B₃Os datasheet
ML-estimated C33 (typ.): 924 GPa
K₃WClO₄ datasheet
ML-estimated band gap (typ.): 5.31 eV
LuNi₂Ga₂N datasheet
ML-estimated Debye temperature (typ.): 356 kelvin
Ca2FeH6 datasheet
ML-estimated volume modulus (typ.): 74 GPa
Ag₂CaSnS₄ datasheet
ML-estimated band gap (typ.): 1.58 eV
Na₃CrSb₂ datasheet
ML-estimated Vickers hardness (typ.): 232 HV
EuGa4Se7 datasheet
ML-estimated thermal conductivity (typ.): 0.0105 W/(cm K)
K₃B₂Sb₃O₁₂ (P6̄2m, No. 189) datasheet
ML-estimated lattice constant a (typ.): 10.8 ångströms